In place of calculations or measurements, all entries below give a machine-learned model's estimate of what the named method would yield. Some random noise has been added.

For reference, the ML-estimated HSE06 neutral-pair binding energy (positive when the pair is more stable than its separate neutral parts) for substitutional Br on the Si site and a single Ga atom replacing Si side by side in Si (Fd-3m) is about 2.2 eV.
The ML-estimated HSE06 number for the vacancy-dopant cluster binding energy (amount by which the neutral cluster lies below all its isolated neutral parts) of a monovacancy with one Sb and two As substituted in its first shell in Si is 5.1 eV.
For a system consisting of an extra Ni atom between lattice sites bound to the Si4V complex in Ge, the ML-estimated HSE06 capture energy (drop in energy on adding one neutral interstitial to the neutral cluster) is 3.9 eV.
The binding energy obtained with ML-estimated HSE06 for SiGe containing an extra Sc atom between lattice sites and interstitial Ta as nearest neighbours (remark: all defects neutral) is 0.98 eV.
Modelling the Ca_Si substitutional defect and the Ni-on-Si substitution side by side in Si with ML-estimated HSE06, one finds that the defect-pair binding energy (all species neutral, positive for attraction) is 1.8 eV.
The ML-estimated HSE06 result for the trap binding energy (last interstitial only, all species neutral, positive if trapped) of the Cr interstitial held at a monovacancy with three B substituted in its first shell in silicon is about 3.10 eV.
